Rough figures, taken from calculations and perturbed at random

formula & symmetry & system & functional & remark & ΔE$_{m}$ for 3D migration [eV] \\
\hline
diamond-cubic germanium & No. 227 & diffusion of germanium-site antimony via germanium vacancies, q = -2, unpaired electrons: 1 & approximate HSE06 hybrid DFT & At the lowest form or the saddle a carrier is only weakly bound, and spreads over much of the supercell; The program warned of excitonic_instability at the lowest form or on the highest hop, so an electronic state may not be the lowest & 0.53 \\